Estimates, from a fitted model

compound | ML-estimated band-gap energy [eV]
Sr3Bi2Te2Se4 | 0.72
Cd2GaAgSe4 | 1.4
AlV4Se8 | 0.18
Na2ZnSi4H8O14 | 6.2
Y0.95Fe0.05O1.4H0.2 | 3.5
SnH12C2Br4N6 | 3.2
Bi6BrCu3S10 | 0.76
Cs0.8Li0.2InSe2 | 2.5
LuPt6I3N10 | 1.3
Cs0.95K0.05CoCl3 (P6_3/mmc) | 3.4
Cs0.4K0.6YbS2 | 2.7
Na4SiTe4 (P2_12_12_1) | 2.3
Cs5ReO6 | 2.5
RbScHgS3 | 2.7
Ca2BaIrO6 | 1.0
Tb2ScNbO7 | 3.8
Pb0.82Sr0.18S | 1.2
KSbS1.96Se0.04O8 | 4.3
GdSc3O6 | 5.7
CsDyGeS4 | 3.2
RbSnClF2 | 4.1
In0.99Ga0.03As0.97P0.01 | 0.46
Te0.75S0.25 | 0.8
K0.95Rb0.05Br | 7.1